# Surrogate-model predictions

crystal; space group; method; Ranganathan–Ostoja-Starzewski anisotropy index
Sc6Al4O15; R-3c; ML-DFT (r2SCAN); 0.192
Nb3V2N6; P63/mcm; ML-DFT (r2SCAN); 0.065
Be2TaBO6; Ibam; ML-DFT (r2SCAN); 0.48
SrCaSi; No. 129; ML-DFT (r2SCAN); 0.30
PdGeSe; No. 29; ML-DFT (r2SCAN); 0.39
BiTeO5; No. 15; ML-r2SCAN+U; 1.92
Mg2ScYB2; No. 115; ML-DFT (r2SCAN); 1.01
Al6Rh5Ru; No. 71; ML-DFT (r2SCAN); 0.0222
GeVF5; C2/c; ML-DFT (r2SCAN); 5.5
IrIn15Zn2Y6; No. 160; ML-DFT (r2SCAN); 0.222
Os2Ir4InLa6Ca4Ba3; No. 82; ML-DFT (r2SCAN); 0.40
Mn3Hf3CaAs; No. 139; ML-DFT (r2SCAN); 0.59